Sr7CaGe2O12 in R32 by ML-r²SCAN -> maximum thickness-mode electromechanical coupling coefficient k_t² 0.1 %
Cu2SbSiTeS3 in Cm by ML-r²SCAN -> maximum thickness-mode electromechanical coupling coefficient k_t² 1.5 %
Mg2GeSiAs4 in I-4, #82 by ML-r²SCAN -> maximum thickness-mode electromechanical coupling coefficient k_t² 0.1 %
ZrTaSiBO8 in I-4m2, #119 by ML-r²SCAN -> maximum thickness-mode electromechanical coupling coefficient k_t² 0.7 %
MgGa7CuSe12 in Cc, #9 by ML-r2SCAN+rVV10 and r2SCAN -> maximum thickness-mode electromechanical coupling coefficient k_t² 0.2 %
Ba7CaPd2O12 in R32, #155 by ML-r²SCAN -> maximum thickness-mode electromechanical coupling coefficient k_t² 0.0 %
ScIn(TaO4)2 in I-4m2, #119 by ML-r²SCAN -> maximum thickness-mode electromechanical coupling coefficient k_t² 0.1 %
K10Be4Si4O17 in P-43m, #215 by ML-r²SCAN -> maximum thickness-mode electromechanical coupling coefficient k_t² 0.2 %
Ni3Zn3(TeO6)(PO4)2 in P321, #150 by ML-r²SCAN -> maximum thickness-mode electromechanical coupling coefficient k_t² 1.4 %
BaCaY4O8 in Pmc21 by ML-r²SCAN -> maximum thickness-mode electromechanical coupling coefficient k_t² 0.1 %
Ag4ZrTe4 in I-42m by ML-r2SCAN+rVV10 and r2SCAN -> maximum thickness-mode electromechanical coupling coefficient k_t² 0.3 %
ordered BaSe1.5S0.5 in P1, #1 by ML-r2SCAN+rVV10 and r2SCAN -> maximum thickness-mode electromechanical coupling coefficient k_t² 0.2 %